Rough figures, taken from calculations and perturbed at random

According to approximate HSE06 hybrid DFT, the Lu_Hf–Mg_Hf center in monoclinic HfO2 (P2_1/c) has a binding energy (positive if they attract) (Lu_Hf(-1) + Mg_Hf(-2) → Lu_Hf–Mg_Hf(-3)) of -0.31 eV.